Does anyone have the ML-estimated energy gap of Sm3SBr3O6 (space group P63/m) handy?
It's 4.16 electron volts.

Does anyone have the ML-estimated energy gap of Ba3Ho2(AsS4)4 handy?
It's 2.36 electron volts.

Does anyone have the ML-estimated enthalpy of formation of LiAl2 handy?
It's 0.03 eV atom⁻¹.

Does anyone have the ML-estimated highest phonon frequency ω_max of Li0.03Na0.97Ag3O2 handy?
It's 550 cm⁻¹.

Does anyone have the ML-estimated lattice thermal conductivity of SnSbTe3 handy?
It's 2.23 W/(m K).

Does anyone have the ML-estimated room-temperature thermal conductivity of MnCuS2 handy?
It's 13.0 W/mK.

Does anyone have the ML-estimated energy gap of Mo0.75W0.25S2 handy?
It's 2.09 electron volts.

Does anyone have the ML-estimated enthalpy of formation of CsLi3Cl4O13 handy?
It's -0.80 eV atom⁻¹.

Does anyone have the ML-estimated Debye temperature of Ga4Fe handy?
It's 348 K.

Does anyone have the ML-estimated static permittivity of Sr2ZnSi1.9Ge0.1O7 handy?
It's 8.2.

Does anyone have the ML-estimated room-temperature thermal conductivity of LiY0.3Lu0.7F4 handy?
It's 4.49 W/mK.

Does anyone have the ML-estimated room-temperature thermal conductivity of TiCrSb handy?
It's 2.23 W/mK.